Properties predicted by machine learning for possibly hypothetical materials (not simulated directly):

With ML-r2SCAN, we obtain for Ni<sub>3</sub>AgSn<sub>2</sub>As<sub>2</sub> (P2<sub>1</sub>/m) a cohesive energy of 3.78 eV/atom. With ML-r2SCAN, we obtain for DyRu2BaC (Pmm2) a lowest plasma frequency of 1.76 eV. Calculations on BaHfPPd<sub>3</sub> (F-43m) with ML-r2SCAN yield a resistivity times mean free path of 22.6 ×10⁻¹⁶ Ω m². Calculations on Sc<sub>3</sub>PtN<sub>4</sub> (Immm) with ML-r2SCAN yield an absorption of a small sphere in water (700 to 1350 nm) of 9.9 μm²/μm³. Calculations on Gd<sub>4</sub>Al<sub>2</sub>Cu<sub>5</sub>Ni<sub>3</sub> (Fm-3m) with ML-r2SCAN yield a volume of 17.1 Å³/atom. With ML-r²SCAN with HSE06 band edges, we obtain for a lithium-on-cadmium substitution (Li<sub>Cd</sub>) in Cu<sub>2</sub>CdSnSe<sub>2</sub>S<sub>2</sub> (C2) (growth conditions giving the lowest defect formation energy) (remark: further charges may be stable) a formation energy with Fermi level at valence band top (charge -1) of 0.73 eV. With ML-r2SCAN, we obtain for Zn<sub>2</sub>HfGeTe<sub>4</sub> (R-3m) a rms Fermi velocity of 4.01 ×10⁵ m/s. With ML-r2SCAN, we obtain for Nb<sub>7</sub>VGa<sub>7</sub>FeIr<sub>16</sub> (P4/mmm) a rms Fermi velocity of 4.43 ×10⁵ m/s. With ML-r²SCAN, against HSE06's band edges, we obtain for a vanadium-on-tantalum substitution in LiTaO<sub>3</sub> (R3c) a defect's deepest level, from the nearer band edge of 2.10 eV. With ML-r²SCAN shifted to the HSE06 gap, we obtain for MnAsO<sub>3</sub> (P-31m) an estimated onset above band gap of 0.628 eV. With ML-r2SCAN, we obtain for WZnB<sub>3</sub> (Cmcm) an absorption of a small sphere in water (700 to 1350 nm) of 4.90 μm²/μm³. With ML-r²SCAN+SOC, we obtain for Lu(OH)<sub>2</sub>I (P2<sub>1</sub>/m) a valence spin splitting coefficient α of 0.0000 eV Å.